Properties predicted by machine learning for real and hypothetical materials:

formula  symmetry  functional  remark  result
BaAs3  P2_1/c  ML-r2SCAN+rVV10  -  modulus of elasticity in shear 22 GPa
In0.125Al0.875As/Al0.8125Ga0.1875As on GaAs(001)  -  ML-HSE06 + SOC  this method failed a lab check  valence-band edge of In0.125Al0.875As above that of Al0.8125Ga0.1875As 0.0 eV